Formula	Space group	Theory	Remark	Result
La8C2N	C2/m	ML-r²SCAN	-	Im(ε) at 633 nm 16
ZnMn12V3	Im-3m	ML-r²SCAN	-	max. atomic moment 3.8 μ_B
RuBaAs3	I4mm	ML-r²SCAN	-	Young's modulus 101 GPa
RhZn8Nb8Be3	P4/mbm	ML-r²SCAN	-	elastic stiffness constant C33 221 GPa
film of hexagonal SrPd5(0001) on cubic BaSe(100)	-	ML-r²SCAN+rVV10 with HSE06 band edges	this method failed a lab check	p-SBH 1.7 eV
ZnMn2Ta	P4mm	ML-r²SCAN	-	absorptive part of the interband relative permittivity at 5 eV 10
NH4Cu(HSeO3)2Br	Pnma	ML-r²SCAN	-	magnetization M 0.00 μB/atom
MgSr2Br4Ge3	P-4m2	ML-r²SCAN	-	formation energy with SOC -1.2 eV atom⁻¹
P63/mmc Co(10-10) on P2/c ZnWO4(010)	-	ML-r²SCAN+rVV10 with HSE06 band edges	this method failed a lab check	p-SBH 3.9 eV
FeMg2IO6	R3	ML-r²SCAN+U and HSE06	-	maximum longitudinal piezoelectric voltage coefficient 43 mV m/N
La6IO12	R-3	ML-r²SCAN	-	K/G 2.3
NiIr2Si	I4/mcm	ML-r²SCAN	-	−Re(ε)/Im(ε) at a wavelength of 633 nm 0.0